A fitted model's guesses (not simulated directly):

ML-r2SCAN+rVV10 run on cubic LaTe(100) on cubic CaTe(100) (remark: this method failed a lab check) finished: work of separation = 0.65 J/m²
ML-r2SCAN+rVV10 run on Fm-3m Pt(110) on Fm-3m Au(111) (remark: this method failed a lab check) finished: work of separation = 3.05 J/m²
ML-r2SCAN+rVV10 run on orthorhombic CaTiO₃(010) on orthorhombic LaYO₃(100) (remark: this method failed a lab check) finished: work of separation = 2.19 J/m²
ML-r2SCAN+rVV10 run on hexagonal Ti₂AlC(0001) on cubic LaSn₃(110) (remark: this method failed a lab check) finished: work of separation = 3.02 J/m²
ML-r2SCAN+rVV10 run on body-centered cubic Na(100) on antifluorite Rh₂P(110) (remark: this method failed a lab check) finished: work of separation = 1.46 J/m²
ML-r2SCAN+rVV10 run on cubic KNiF₃(100) on tetragonal BaTiO₃(110), fit 3 (remark: this method failed a lab check) finished: work of separation = 1.33 J/m²
ML-r2SCAN+rVV10 run on tetragonal Zr₃GeO₈(001) on rhombohedral Sb₂Te₃(0001) (remark: this method failed a lab check) finished: work of separation = 0.32 J/m²
ML-r2SCAN+rVV10 run on R-3c Ga2O3(01-12) on C2/m TaAs2(20-1) (remark: this method failed a lab check) finished: work of separation = 1.20 J/m²
ML-r2SCAN+rVV10 run on orthorhombic Ag₃Sn(021) on rhombohedral Ba₃As₂O₈(01-12) (remark: this method failed a lab check) finished: work of separation = 0.58 J/m²
ML-r2SCAN+rVV10 run on rhombohedral MgAl₂Se₄(0001) on cubic PbTe(100) (remark: this method failed a lab check) finished: work of separation = 0.26 J/m²
ML-r2SCAN+rVV10 run on half-Heusler NdPdBi(110) on monoclinic Cu₆Sn₅(100) (remark: this method failed a lab check) finished: work of separation = 1.76 J/m²
ML-r2SCAN+rVV10 run on tetragonal NbP(001) on orthorhombic CaNb₂O₄(100) (remark: this method failed a lab check) finished: work of separation = 2.04 J/m²
ML-r2SCAN+rVV10 run on I41/amd LuVO4(110) on P-4m2 AlInAs2(100) [zincblende (110)] (remark: this method failed a lab check) finished: work of separation = 0.84 J/m²
ML-r2SCAN+rVV10 run on tetragonal ZnF₂(110) on tetragonal InGaAs₂(100) [zincblende (110)] (remark: this method failed a lab check) finished: work of separation = 0.73 J/m²
ML-r2SCAN+rVV10 run on I41/amd Sn(100) on Cm ScAl3N4(010) [wurtzite (11-20)] (remark: this method failed a lab check) finished: work of separation = 1.00 J/m²
ML-r2SCAN+rVV10 run on rhombohedral NiS(02-21) on orthorhombic Hf₃AlN(010) (remark: this method failed a lab check) finished: work of separation = 4.66 J/m²
ML-r2SCAN+rVV10 run on rhombohedral Al₂O₃(0001) on hexagonal Ti₂AlC(0001) (remark: this method failed a lab check) finished: work of separation = 2.42 J/m²
ML-r2SCAN+rVV10 run on antifluorite K₂Te(111) on rhombohedral Al₂O₃(0001) (remark: this method failed a lab check) finished: work of separation = 1.07 J/m²
ML-r2SCAN+rVV10 run on face-centered cubic Pt(100) on cubic PbS(110) (remark: this method failed a lab check) finished: work of separation = 2.20 J/m²
ML-r2SCAN+rVV10 run on R3m CsGeI3(11-20) on Im-3m K(110) (remark: this method failed a lab check) finished: work of separation = 0.68 J/m²
ML-r2SCAN+rVV10 run on cubic RbBr(100) on α-B₆O(10-11) (remark: this method failed a lab check) finished: work of separation = 0.62 J/m²
ML-r2SCAN+rVV10 run on body-centered cubic V(110) on cubic CoAl(110) (remark: this method failed a lab check) finished: work of separation = 5.31 J/m²
ML-r2SCAN+rVV10 run on hexagonal Co(0001) on trigonal BiPO₄(10-10) (remark: this method failed a lab check) finished: work of separation = 0.88 J/m²
ML-r2SCAN+rVV10 run on Pmc21 InGaN2(110) [wurtzite (10-10)] on R-3m KLaS2(10-14) (remark: this method failed a lab check) finished: work of separation = 1.08 J/m²
ML-r2SCAN+rVV10 run on P-3m1 ZrTe2(0001) on Cmce KO(111) (remark: this method failed a lab check) finished: work of separation = 0.37 J/m²
ML-r2SCAN+rVV10 run on CuAl2-type FeSn₂(100) on α-Li₂O(111) (remark: this method failed a lab check) finished: work of separation = 0.57 J/m²
ML-r2SCAN+rVV10 run on cubic NaBr(110) on cubic MgAl₂O₄(100) (remark: this method failed a lab check) finished: work of separation = 1.04 J/m²
ML-r2SCAN+rVV10 run on cubic Ge(110) on orthorhombic Ag₂BaSnS₄(100) (remark: this method failed a lab check) finished: work of separation = 0.99 J/m²
ML-r2SCAN+rVV10 run on hexagonal Hf(10-10) on cubic SrSe(100) (remark: this method failed a lab check) finished: work of separation = 1.14 J/m²
ML-r2SCAN+rVV10 run on orthorhombic IrSi(010) on tetragonal Mo₅Si₃(110) (remark: this method failed a lab check) finished: work of separation = 4.22 J/m²
ML-r2SCAN+rVV10 run on hexagonal WB₂(10-12) on orthorhombic Zn₂SnO₄(001) [spinel (100)] (remark: this method failed a lab check) finished: work of separation = 2.27 J/m²
ML-r2SCAN+rVV10 run on hexagonal TlInS₂(0001) on tetragonal K₂PdCl₄(100), fit 2 (remark: this method failed a lab check) finished: work of separation = 0.23 J/m²